Estimates from a network trained on simulations for materials that may not exist:

With ML-DFT (r2SCAN), we obtain for P36W64 glass (remark: a learned potential made the glass) a mean bond length of 2.74 Å.
With ML-r2SCAN+rVV10, we obtain for amorphous Ta0.63Hf0.37O2.315 (remark: a learned potential made the glass) a mean bond length of 2.02 Å.